Approximate values from a learned model for materials that may not exist

At the ML-r2SCAN shifted to the HSE06 gap level, Ni$_{2}$TiF$_{8}$ [C2/m] shows a refractive index at a wavelength of 589 nm of 1.7.

At the ML-r2SCAN+U level, MnFe$_{3}$Ta$_{2}$(PO$_{4}$)$_{6}$ [R3] shows an elastic constant C$_{44}$ of 52 GPa.

According to ML-r²SCAN, SrLaY$_{2}$Co [P4/mmm] has a v$_{F}$,rms of 2.9 ×10⁵ m/s.

According to ML-r2SCAN+rVV10, C$_{6}$H$_{12}$CdN$_{2}$O$_{8}$ [Fdd2] has an incompressibility K of 20 GPa.

At the ML-r²SCAN level, BaAu$_{6}$In$_{4}$ [P$\bar{6}$] shows a transverse sound velocity of 1.2 km/s.

According to ML-r²SCAN, Nb$_{14}$CuC [Cmmm] has a ratio of absorption cross-section to particle volume for a small sphere suspended in water at wavelengths of 400 to 700 nm of 13 μm²/μm³.

According to ML-r2SCAN+rVV10, AgAl(SO$_{4}$)$_{2}$ [C2/m] has a Young's modulus of elasticity of 80 GPa.

At the ML-r²SCAN level, K$_{2}$GeF$_{6}$ [P3m1] shows a predicted E$_{g}$ (direct) of 7.3 eV.

At the ML-r2SCAN+rVV10 level, Rb$_{6}$CaCl$_{8}$ [R$\bar{3}$] shows a spacing of the two lowest CBs of 1.2 eV.

At the ML-r2SCANh level, Ag$_{16}$Sc$_{7}$Co$_{8}$InS$_{32}$ [I$\bar{4}$] shows a magnetization of 0.03 T.

At the ML-r2SCAN+rVV10 level, BiOS [P1] shows a transverse sound velocity of 2.0 km/s.

At the ML-r²SCAN level, Rb$_{2}$GaAlSn$_{4}$ [P2$_{1}$] shows a h⁺ polaron eff. mass of 0.37 mₑ.

At the ML-r²SCAN level, Ba$_{2}$Mg$_{3}$O$_{5}$ [P$\bar{4}$3m] shows a hydrostatic piezoelectric strain coefficient (magnitude) of 0.2 pC/N.

According to ML-r2SCAN+rVV10, LaNd$_{6}$As$_{2}$Se$_{8}$ [F$\bar{4}$3m] has a density of states at the Fermi energy of 0.22 per eV per atom.

At the ML-r²SCAN level, Co$_{3}$IrMg$_{4}$ [R$\bar{3}$m] shows a magnetization of 0.00 T.

At the ML-r²SCAN level, WC-type ReN shows a vibrational free energy at 600 K of -42 meV atom⁻¹.